Estimates, from a fitted model

Each compound, then its ML-estimated thermal conductivity [W/(m K)]
Zn4SiAs4: 2.4
Tl₀.₀₅Ag₀.₉₅BiS₂: 0.38
Ca₀.₁₆Nd₁.₈₄NiO₄: 2.5
Rb3EuAl2Cl11: 0.69
LaSbTe₂O: 1.2
SiAg2S3: 0.27
HoSbSe2O: 1.5
Ba₂ZnF₆: 1.9
CdCa₂Sb₁.₉₅As₀.₀₅ (space group #164): 1.2
ScAlSe₃ (space group #40): 2.2
LiBiSeO: 1.1
SmW3I3Br18: 0.59
Rb₂SnS₃: 0.9
LiTeBrCl₄: 0.51
AlTaFe₂ (space group #225): 19
Sc₀.₈Yb₀.₂BO₃: 8
ICl₂.₅₅Br₀.₄₅: 0.8
Ge₀.₈₄Sn₀.₁₆S: 0.9
SnNi₇: 52
BeAl₁.₉₈Cr₀.₀₂O₄: 29
Li₂YBiF₈: 1.4
Tl9Te6In: 0.38
NbCu₃Se₀.₄₂S₃.₅₈: 2.9
BaNd2HgS5 (space group I4/mcm): 0.8